Estimated by a model fitted to DFT

1. Ni$_{2}$In$_{3}$ (01-11) covered by platinum (100): surrogate r²SCAN+rVV10 ideal work of separation (W$_{sep}$) 3.37 J/m2
2. F-43m InAs(110) on I-42d AgAlTe2(110): surrogate r²SCAN+rVV10 ideal work of separation (W$_{sep}$) 1.08 J/m2
3. magnesium indium sulfide (100) covered by niobium-tin (110): surrogate r²SCAN+rVV10 (remark: this method failed a lab check: work of separation) ideal work of separation (W$_{sep}$) 3.15 J/m2
4. Ba$_{2}$NF (10-14) covered by copper tantalum selenide (100): surrogate r²SCAN+rVV10 ideal work of separation (W$_{sep}$) 1.3 J/m2
5. hafnium diboride (10-11) covered by TaNi$_{2}$ (112): surrogate r²SCAN+rVV10 ideal work of separation (W$_{sep}$) 4.67 J/m2
6. Pm-3n Nb3Sn(110) on Fdd2 Y3Ge5(010): surrogate r²SCAN+rVV10 ideal work of separation (W$_{sep}$) 3.4 J/m2
7. Ba$_{3}$Nb$_{2}$O$_{8}$ (01-12) covered by tetragonal molybdenum dioxide (100): surrogate r²SCAN+rVV10 (remark: this method failed a lab check: work of separation) ideal work of separation (W$_{sep}$) 0.81 J/m2
8. scandium oxysulfide (0001) covered by lead chloride (101): surrogate r²SCAN+rVV10 ideal work of separation (W$_{sep}$) 0.36 J/m2
9. silver (111) on antifluorite-structured lithium oxide (111): surrogate r²SCAN+rVV10 (remark: this method failed a lab check: a work of adhesion's change between two substrates) separation work 0.59 J/m2
10. MgO$_{2}$H$_{2}$ (0001) covered by scandium monoselenide (100): surrogate r²SCAN+rVV10 (remark: this method failed a lab check: work of separation) ideal work of separation (W$_{sep}$) 0.3 J/m2
11. aluminum (100) covered by rhenium (0001): surrogate r²SCAN+rVV10 ideal work of separation (W$_{sep}$) 4.29 J/m2
12. Im-3m V(100) on I4/mmm Gd2BiO2(103): surrogate r²SCAN+rVV10 ideal work of separation (W$_{sep}$) 2.5 J/m2